Estimates, from a fitted model

NbTlSe2O7? ML-estimated fundamental gap is 3.5 electronvolts. CoScO3? ML-estimated fundamental gap is 1.6 electronvolts. BrHg3S4Sb? ML-estimated fundamental gap is 2.3 electronvolts. Cr3SiAg7Se5Cl10? ML-estimated fundamental gap is 2.4 electronvolts. Y0.99Sc0.01H3? ML-estimated fundamental gap is 2.2 electronvolts. Hg4La5RbS12? ML-estimated fundamental gap is 2.5 electronvolts. Li7GeFO5? ML-estimated fundamental gap is 5.9 electronvolts. F5Ge4Li3O9Pb2? ML-estimated fundamental gap is 4.6 electronvolts. Sn0.99Ge0.01Se? ML-estimated fundamental gap is 1.1 electronvolts. AlBiBr5.7F0.3? ML-estimated fundamental gap is 2.6 electronvolts. TeGe0.06Sn0.94? ML-estimated fundamental gap is 0.12 electronvolts. Te0.94S0.06? ML-estimated fundamental gap is 0.23 electronvolts. Mg2.76Zn0.24Ni5O8? ML-estimated fundamental gap is 3.6 electronvolts. LiCu3TiSe3.85Te0.15? ML-estimated fundamental gap is 1.6 electronvolts. Sm0.3Sr3Te2Bi1.7S4? ML-estimated fundamental gap is 1.4 electronvolts. Cs2Se (dicesium selenide)? ML-estimated fundamental gap is 3.1 electronvolts.